Estimates, from a fitted model

compound | ML-estimated Debye temperature Θ_D [kelvin]
SiTe1.78S0.22 | 143
Sr2B4Ir5 | 338
V3Ga2 | 438
Nb1.94Fe0.06GeN | 430
Pb1.68In0.32Pd | 161
cubic CeTlRe4 (F-43m) | 200
BaMo0.04Ir1.96 | 143
LaAu5 | 165
cubic V0.34Ti0.66 (Im-3m) | 276
CsVCuP2Se7 | 166
HfAsS | 344
Sr2CuTe0.25W0.75O6 | 373
AlBi3Te6 | 156
Gd0.9Fe0.1 | 172
HfNNi3 | 331
YHSe | 369